Estimates only: a machine-learned model predicted what each named method would give, and no value below is a calculation or measurement. Some random noise has been added.

The short answer is that the estimated HSE06 binding energy of the complex (positive means attraction) for neutral defects for Cd_Zn–As_Te in ZnTe (zinc telluride) is 0.8 eV.
If you need the binding energy (positive if they attract) (between neutral defects) for a Se-on-O substitution complexed with a Se-on-O substitution (Se_O–Se_O) in bixbyite In₂O₃, estimated HSE06 gives -0.44 eV.
The estimated HSE06 result for the binding energy (positive if they attract) (between neutral defects) of Li(Zn)–Cr(i) in ZnTe is about 2.5 eV.
Checked the estimated HSE06 binding energy (positive if they attract) (between neutral defects) for a complex of substitutional calcium on the scandium site and manganese at an interstitial site (Ca_{Sc}–Mn_{i}) in C-type Sc2O3 and got 4.88 eV.
